Surrogate-model predictions

Q: What does ML-predicted r2SCAN+rVV10 give for P63/mmc Pt2Si3(10-10) on Pm-3m CoAl(100)?
A: The work of separation (WoS) is 4.93 J m⁻².

Q: What does ML-predicted r2SCAN+rVV10 give for NaHoS2(10-14) with a BaMgF4(010) overlayer?
A: The work of separation (WoS) is 0.7 J m⁻².

Q: What does ML-predicted r2SCAN+rVV10 give for La2O2S(01-11) with a Pt(100) overlayer (remark: this method failed a lab check: work of separation)?
A: The work of separation (WoS) is 1.62 J m⁻².

Q: What does ML-predicted r2SCAN+rVV10 give for AgAuF4(112) with a GaGeTe(0001) overlayer?
A: The work of separation (WoS) is 0.37 J m⁻².

Task: estimate the ML-predicted r2SCAN+rVV10 result for HgPo(100) with a Nb3Pt(100) overlayer.
Answer: work of separation (WoS) 2.61 J m⁻²

Task: estimate the ML-predicted r2SCAN+rVV10 result for Pd4S(100) with a ScAl3(111) overlayer.
Answer: work of separation (WoS) 4.33 J m⁻²

Q: What does ML-predicted r2SCAN+rVV10 give for Fm-3m LaSe(100) on P6/mmm AlB2(10-11)?
A: The work of separation (WoS) is 1.88 J m⁻².

Task: estimate the ML-predicted r2SCAN+rVV10 result for BiGaO3(100) with an Al(111) overlayer (remark: this method failed a lab check: work of separation).
Answer: work of separation (WoS) 1.95 J m⁻²

Q: What does ML-predicted r2SCAN+rVV10 give for TiN(100) with a FeNi(100) overlayer?
A: The work of separation (WoS) is 2.28 J m⁻².

Task: estimate the ML-predicted r2SCAN+rVV10 result for R-3m B6P(10-11) on F-43m ZnTe(110).
Answer: work of separation (WoS) 1.4 J m⁻²

Q: What does ML-predicted r2SCAN+rVV10 give for P63/mmc Er(10-11) on P2/c MgWO4(010) (remark: this method failed a lab check: work of separation)?
A: The work of separation (WoS) is 2.22 J m⁻².

Q: What does ML-predicted r2SCAN+rVV10 give for TiB(101) with a Ta2AlC(0001) overlayer?
A: The work of separation (WoS) is 4.8 J m⁻².

Q: What does ML-predicted r2SCAN+rVV10 give for Cmcm Pd3Te2(021) on Fm-3m Pt(100)?
A: The work of separation (WoS) is 2.91 J m⁻².

Q: What does ML-predicted r2SCAN+rVV10 give for TiC(100) with a Fe3Al2Si4(001) overlayer?
A: The work of separation (WoS) is 3.18 J m⁻².

Q: What does ML-predicted r2SCAN+rVV10 give for Mo2B(101) with a Cu2SnTe3(010) overlayer?
A: The work of separation (WoS) is 2.33 J m⁻².

Task: estimate the ML-predicted r2SCAN+rVV10 result for a Cu(001)/graphite-type C(0001) stack (remark: this method failed its lab check).
Answer: interfacial cleavage energy 0.46 J m⁻²